Approximate values: calculated results with some random noise added.

When the Cu(Ru) alloy at 600 K is treated with approximate r²SCAN, the free energy of segregation to grain boundaries is about -0.34 eV.
At the approximate r²SCAN level, the free energy of segregation to grain boundaries for the Pd(Hf) alloy at 900 K is 0.19 eV.
The approximate r²SCAN value of the free energy of segregation to grain boundaries for the Pd(Re) alloy at 450 K is -0.60 eV.
As for the Cu(Sb) alloy at 600 K, the free energy of segregation to grain boundaries with approximate r²SCAN comes out at -0.73 eV.
